Surrogate-model predictions

formula & functional & remark & interfacial work of separation [J m⁻²] \\
\hline
cubic LaMg(110) deposited on tetragonal YSi$_2$(103) & ML-r2SCAN+rVV10 & - & 2.02 \\
cubic Ge(111) deposited on cubic Rb$_2$O(100) & ML-r2SCAN+rVV10 & - & 0.58 \\
P6/mmm TaB2(10-12) on P4/nmm InBi(001) & ML-r2SCAN+rVV10 & - & 1.7 \\
I41md NbAs(001) on Fd-3m SrPd2(100) & ML-r2SCAN+rVV10 & - & 2.86 \\
In(101) deposited on OsO$_2$(101) & ML-r2SCAN+rVV10 & this method has passed no lab check, and failed one on pairs that react & 1.44 \\
tetragonal Nb$_4$N$_5$(001) deposited on body-centered cubic Li(100) & ML-r2SCAN+rVV10 & - & 2.02 \\
I4/mcm Ir3Si(101) on Cmcm Pd3Te2(010) & ML-r2SCAN+rVV10 & - & 2.61 \\
trigonal SrSb$_2$O$_6$(11-20) deposited on orthorhombic YAlO$_3$(110) & ML-r2SCAN+rVV10 & - & 2.4 \\
orthorhombic Y$_3$Ge$_4$(001) deposited on cubic Si(110) & ML-r2SCAN+rVV10 & this method failed a lab check: work of separation & 1.88 \\
R-3c Ga2O3(0001) on R3m MoS2(0001) & ML-r2SCAN+rVV10 & - & 0.47 \\
L12-ordered CuAu$_3$(110) deposited on hexagonal V$_2$AlC(0001) & ML-r2SCAN+rVV10 & - & 3.87 \\
TiAl3-type NbGa$_3$(001) deposited on chalcopyrite CuAlTe$_2$(001) & ML-r2SCAN+rVV10 & this method failed a lab check: work of separation & 1.63 \\
P42/mnm TaO2(100) on P63/m Sr3GaN3(0001) & ML-r2SCAN+rVV10 & this method failed a lab check: work of separation & 1.24 \\
Im-3m V(100) on I4/mcm Mo5Si3(100) & ML-r2SCAN+rVV10 & - & 4.88 \\
Cmcm Nb2B3(010) on F-43m AlP(110) & ML-r2SCAN+rVV10 & this method failed a lab check: work of separation & 2.68 \\
tetragonal RbN$_3$(101) deposited on tetragonal LuVO$_4$(110) & ML-r2SCAN+rVV10 & - & 0.61 \\
tetragonal Ir$_3$Si(101) deposited on hexagonal AlN(11-20) & ML-r2SCAN+rVV10 & this method failed a lab check: work of separation & 2.93 \\
Pd(111) deposited on Li$_2$CO$_3$(001) & ML-r2SCAN+rVV10 & this method failed a lab check: a work of adhesion's change between two substrates & 0.56 \\
Fm-3m Ir(100) on Fm-3m Cu(110) & ML-r2SCAN+rVV10 & - & 4.17 \\
Fm-3m Rh(100) on Pnma PtSi(100) & ML-r2SCAN+rVV10 & - & 4.31 \\
face-centered cubic Au(111) deposited on cubic Laves phase MgCu$_2$(111) & ML-r2SCAN+rVV10 & - & 2.96 \\
Pm-3m HfRu(100) on Imm2 Cu2SnTe3(010) & ML-r2SCAN+rVV10 & - & 2.68 \\
hexagonal Nb$_3$Se$_4$(10-10) deposited on trigonal La$_2$O$_2$S(0001) & ML-r2SCAN+rVV10 & this method failed a lab check: work of separation & 1.06 \\
R-3m RbSmSe2(10-14) on F-43m LuNiSb(110) & ML-r2SCAN+rVV10 & - & 0.94 \\